{"formula": "CuMoC2O4NH5", "sg": "P-1", "xc": "ML-r2SCAN", "remark": "without LO-TO splitting", "highest-frequency Γ mode without LO–TO splitting [1/cm]": 3331}